Surrogate-model predictions

{"formula": "rhombohedral TlBiS2(0001)/hexagonal MoS2(0001) interface", "xc": "ML-r2SCAN+rVV10", "work of separation (WoS) [J m⁻²]": 0.24}
{"formula": "monoclinic Pt3Si(10-1)/orthorhombic GeSe(001) interface", "xc": "ML-r2SCAN+rVV10", "remark": "this method failed a lab check: work of separation", "work of separation (WoS) [J m⁻²]": 1.18}
{"formula": "P2/c InNbO4(010) on P-3m1 MgI2(0001)", "xc": "ML-r2SCAN+rVV10", "work of separation (WoS) [J m⁻²]": 0.31}
{"formula": "SiO2(101) [P4_12_12]/rhombohedral ZnPdF6(0001) interface", "xc": "ML-r2SCAN+rVV10", "work of separation (WoS) [J m⁻²]": 1.4}
{"formula": "tetragonal Ba2ZnN2(001)/PbFCl-type LaSF(101) interface", "xc": "ML-r2SCAN+rVV10", "work of separation (WoS) [J m⁻²]": 0.75}
{"formula": "R-3m SrCN2(01-12) on C2/c Ba2ZnO3(001)", "xc": "ML-r2SCAN+rVV10", "work of separation (WoS) [J m⁻²]": 0.88}
{"formula": "rhombohedral PdCoO2(0001)/ε-ZnO2H2(010) interface", "xc": "ML-r2SCAN+rVV10", "remark": "this method failed a lab check: work of separation", "work of separation (WoS) [J m⁻²]": 1.99}
{"formula": "hexagonal TaS2(0001)/cubic RhSi(111) interface", "xc": "ML-r2SCAN+rVV10", "work of separation (WoS) [J m⁻²]": 1.61}
{"formula": "Ce(111) in contact with HfSi2(111)", "xc": "ML-r2SCAN+rVV10", "remark": "this method has passed no lab check, and failed one on pairs that react", "interfacial cleavage energy [J m⁻²]": 3.06}
{"formula": "Pb(001) in contact with Ti-terminated Ti2SnC(0001)", "xc": "ML-r2SCAN+rVV10", "remark": "this method has passed no lab check, and failed one on pairs that react", "interfacial cleavage energy [J m⁻²]": 2.52}
{"formula": "trigonal IrGe4(0001)/D03 LaMg3(111) interface", "xc": "ML-r2SCAN+rVV10", "work of separation (WoS) [J m⁻²]": 2.83}
{"formula": "tetragonal MgF2(100)/tetragonal KN3(112) interface", "xc": "ML-r2SCAN+rVV10", "work of separation (WoS) [J m⁻²]": 0.49}
{"formula": "Pm-3m TbHg(111) on P4/mmm TaRu(110)", "xc": "ML-r2SCAN+rVV10", "work of separation (WoS) [J m⁻²]": 3.17}
{"formula": "orthorhombic CrB(021)/hexagonal Pt2Ge(11-21) interface", "xc": "ML-r2SCAN+rVV10", "work of separation (WoS) [J m⁻²]": 4.06}
{"formula": "tetragonal Fe2B(101)/orthorhombic ZnGeN2(100) interface", "xc": "ML-r2SCAN+rVV10", "remark": "this method failed a lab check: work of separation", "work of separation (WoS) [J m⁻²]": 2.55}
{"formula": "orthorhombic CaTiO3(010)/B1 HoN(100) interface", "xc": "ML-r2SCAN+rVV10", "work of separation (WoS) [J m⁻²]": 1.72}
{"formula": "V(110) in contact with TiSi(210)", "xc": "ML-r2SCAN+rVV10", "remark": "this method has passed no lab check, and failed one on pairs that react", "interfacial cleavage energy [J m⁻²]": 4.13}
{"formula": "CaF2-type NiSi2(110)/tetragonal InGaSb2(001) [zincblende (100)] interface", "xc": "ML-r2SCAN+rVV10", "remark": "this method failed a lab check: work of separation", "work of separation (WoS) [J m⁻²]": 0.82}
{"formula": "CsCl-type YAg(110)/B2 TbZn(111) interface", "xc": "ML-r2SCAN+rVV10", "work of separation (WoS) [J m⁻²]": 2.23}
{"formula": "Ni(001) in contact with B-terminated MgB2(0001)", "xc": "ML-r2SCAN+rVV10", "remark": "this method has passed no lab check, and failed one on pairs that react", "interfacial cleavage energy [J m⁻²]": 5.28}
{"formula": "hexagonal HfB2(10-11)/hexagonal TaB2(10-12) interface", "xc": "ML-r2SCAN+rVV10", "work of separation (WoS) [J m⁻²]": 3.28}
{"formula": "trigonal NiTe2(0001)/trigonal Tm2O2S(0001) interface", "xc": "ML-r2SCAN+rVV10", "remark": "this method failed a lab check: work of separation", "work of separation (WoS) [J m⁻²]": 0.55}
{"formula": "orthorhombic Nb3B4(001)/rhombohedral KNdS2(0001) interface", "xc": "ML-r2SCAN+rVV10", "remark": "this method failed a lab check: work of separation", "work of separation (WoS) [J m⁻²]": 0.44}
{"formula": "orthorhombic Ca3VN3(010)/tetragonal Ca3BN3(110) interface", "xc": "ML-r2SCAN+rVV10", "work of separation (WoS) [J m⁻²]": 1.79}
{"formula": "ε-GaSe(0001)/quartz-type AlAsO4(0001) interface", "xc": "ML-r2SCAN+rVV10", "work of separation (WoS) [J m⁻²]": 0.29}
{"formula": "Pnma IrSi(101) on Pm-3m Ni3Si(111)", "xc": "ML-r2SCAN+rVV10", "work of separation (WoS) [J m⁻²]": 4.02}
{"formula": "Cu(111) on Mo2N(101) (anti-anatase structure)", "xc": "ML-r2SCAN+rVV10", "remark": "this method has passed no lab check, and failed one on pairs that react", "interfacial cleavage energy [J m⁻²]": 2.81}
{"formula": "C2/c Cu6Sn5(001) on Pm-3m YAg(100)", "xc": "ML-r2SCAN+rVV10", "work of separation (WoS) [J m⁻²]": 2.85}
{"formula": "hexagonal close-packed Os(0001)/anti-Ruddlesden-Popper Na4OI2(001) interface", "xc": "ML-r2SCAN+rVV10", "remark": "this method failed a lab check: work of separation", "work of separation (WoS) [J m⁻²]": 0.53}
{"formula": "cubic TiW(100) [bcc (100)]/inverse perovskite Ti3AlN(100) interface", "xc": "ML-r2SCAN+rVV10", "work of separation (WoS) [J m⁻²]": 3.34}
{"formula": "Fdd2 PdF4(100) on R-3m AgScO2(0001)", "xc": "ML-r2SCAN+rVV10", "work of separation (WoS) [J m⁻²]": 1.91}
{"formula": "P-3m1 Sm2O2Se(01-11) on Pnma GeSe(100)", "xc": "ML-r2SCAN+rVV10", "work of separation (WoS) [J m⁻²]": 0.34}